Estimates only: a machine-learned model predicted what each named method would give, and no value below is a calculation or measurement. Some random noise has been added.

For the complex binding energy (sum of the two neutral formation energies minus that of the neutral pair) of the nearest-neighbour pair of Sr substituting for Ge and interstitial C in SiGe (F-43m), estimated HSE06 yields 2.0 eV.
For the Cr/Si(001) heterointerface hosting an extra Ag atom between lattice sites (remark: an idealized interface), the estimated r2SCAN energy of segregation (dopant at the optimal interface site minus dopant in the semiconductor) is about -1.6 eV.
In the estimated HSE06 description of the nearest-neighbour pair of substitutional Ag and one Sc atom in place of a host Si atom in Si, the defect binding energy (pair and separate parts all uncharged, positive means bound) is about 1.61 eV.
The value we adopt for the estimated r2SCAN+rVV10 relaxed adhesion energy (work per area to split the interface, minimized over which surface keeps the impurity) of an interface holding F at 0.62 monolayer coverage between Pd(111) and HfO2(210) (polar orthorhombic hafnia structure) (remark: this method failed a lab check: a work of adhesion's change between two substrates) is 1.52 J/m².
When Bi substituting for Te paired with the O_Te substitutional defect at nearest-neighbour distance in CdTe is treated with estimated HSE06, the complex binding energy (sum of the two neutral formation energies minus that of the neutral pair) is 0.1 eV.
Next is Os(0001) deposited over a sheet density of 5.1e14 Cl atoms per cm² on PbF2(110) (fluorite structure) (remark: this method failed a lab check: a work of adhesion's change between two substrates), where estimated r2SCAN+rVV10 puts the relaxed separation work (lower of the values for leaving the impurity on the film or on the substrate) at 0.4 J/m2.
Our estimated HSE06 estimate of the binding energy (drop in energy from two distant neutral defects to one neutral pair) for Br occupying one S site next to a single S interstitial in WS2 (P63/mmc) is 0.7 eV.
At the estimated r2SCAN level, the relaxed adhesion energy (work per area to split the interface, minimized over which surface keeps the impurity) for an overlayer of Cr(110) on Fe2P-type Pd2Si(11-21) with 4.7e14 H atoms per square centimetre at the buried interface (remark: not checked against measurements) is 3.0 J/m².
Estimated r2SCAN | substitutional Al at the buried interface of Pt3In-covered Si(110) (remark: an idealized interface) | dopant segregation energy (positive if the dopant prefers the semiconductor interior to every interface site) | about -1.8 eV
Result for Co at an interstitial site and the Co_i defect in adjacent positions in the zinc-blende GaSb lattice, estimated HSE06 level, pairing energy (isolated neutral defects minus neutral pair, positive if bound): 1.31 eV.
Using estimated HSE06, we find that the binding energy (energy released when two neutral defects form a neutral pair) for the first-neighbour pair formed by an extra Ti atom between lattice sites and Bi on the O sublattice in tetragonal SrTiO3 is about 3.4 eV.
System: an interface holding 5.0e14 atoms/cm² of B between Cu(001) and wurtzite-type ZnO(10-10) (remark: this method failed a lab check: a work of adhesion's change between two substrates); functional: estimated r2SCAN+rVV10; work of separation (relaxed separated slabs minus the joined interface, per unit area, with the impurity on its preferred side): 2.5 J/m².
